Rough figures, taken from calculations and perturbed at random.

Approximate r²SCAN+rVV10 predicts the W_sep for Tl(0001) on MoB(112) (α-MoB structure) to be 1.0 J m⁻².
For a system consisting of Mg3Ru on amorphous SiO2 (remark: a learned potential made the glass), the approximate r²SCAN work of separation with slabs frozen at the interface geometry is 1.1 J m⁻².
In the case of a boron-for-beryllium substitution adjacent to a fluorine-for-oxygen substitution in alpha-BeO (remark: B_Be–F_O can rearrange into a lower defect), the pair binding energy (energy cost of separating the pair) for neutral pair from neutral constituents from approximate HSE06 is 3.17 eV.
The approximate PBE0 E(+1/0) - E_VBM for a scandium-for-hafnium substitution adjacent to a scandium-for-hafnium substitution in o-HfO₂ (No. 29) (remark: the host may rearrange around Sc_Hf–Sc_Hf(+1)) is 1.3 eV.
Result for GaAs on Ge(001) with C incorporated on Ge sites at the interface (0.78×10¹⁴ per cm²), approximate r²SCAN level, energy of segregation from the germanium interior to the interface: -0.46 eV.
The entry for Lu(0001) [P6₃/mmc]/InSe(0001) [P6̄m2] (remark: this method failed a lab check: a barrier's change between two metals on one substrate) records the approximate r²SCAN+rVV10 with HSE06 band edges ΦBn as 0.95 eV.
With exchange and correlation described by approximate r²SCAN, the activation energy of diffusion for the palladium–vacancy pair moving on the aluminum sublattice in Al is 2.22 eV.
Based on approximate HSE06 + SOC, the change in electron barrier height (ΔΦB,n) for sample 4 of the B-doped amorphous Ti₀.₅₀(Si,Ge)0.50 contact on Si₀.₅Ge₀.₅ (dopant replacing Si at film site 1, next to 4 Ti and 3 Si) is estimated at -0.03 eV.
Property: conduction band offset Ec(second layer) − Ec(first layer); system: the β-Al₁.₅In₀.₂₅Ga₀.₂₅O₃/β-(Al₀.₇₅Ga₀.₂₅)₂O₃ heterojunction grown on β-Al₁.₂₅Ga₀.₇₅O₃(010); approximate dielectric-dependent hybrid + SOC value: 0.5 eV.
We consider copper in gold at 400 K, for which the approximate r²SCAN ΔG_seg (bulk → GB) is about -0.28 eV.
Turning to Cᵢ migration in MgO (magnesium oxide) (net charge +4), the approximate HSE06 3D migration barrier amounts to about 2.8 eV.
Approximate PBE0 predicts the pair binding energy (energy cost of separating the pair) for (Al_B-Al_B)⁻¹ from Al_B⁻¹ + Al_B⁰ for an aluminum-for-boron substitution adjacent to an aluminum-for-boron substitution in h-BN (No. 194) (remark: Al_B–Al_B(-1) has rearranged away from the named sites) to be 1.3 eV.
